Estimates from a network trained on simulations for real and hypothetical materials

| crystal | space group | case | theory | VBM depth below vacuum [eV] |
|---|---|---|---|---|
| triclinic C10H15RaNO9P2(001) slab | #2 | from the bulk band edges | ML-r2SCAN+rVV10 | 6.38 |